Estimated by a model fitted to DFT

Crystal  Case  Functional  Result
4H-SiC  1NN complex of Mg substituting for C with one Si atom in place of a host C atom  ML-HSE06  binding energy for Mg_C(-1) + Si_C(0) → Mg_C–Si_C(-1) 0.35 eV
monoclinic HfO2  I on O's site next to W on Hf's site  ML-estimated HSE06  association energy for I_O(-1) + W_Hf(-1) + e⁻ → I_O–W_Hf(-3) 1.87 eV